Output of a DFT surrogate (not first-principles results)

monoclinic Tm2CuB4O10 [P2_1/c], (11-1) surface plane, from the bulk band edges; ML-HSE06 (remark: 4f levels left out); ionization potential (IP): 7.74 eV